# Learned estimates of DFT results for possibly hypothetical materials

Formula; Symmetry; Case; Theory; Impurity solution energy relative to its pure element [eV]
Pd; Fm-3m; dilute solid solution of gold; ML-r²SCAN; -0.13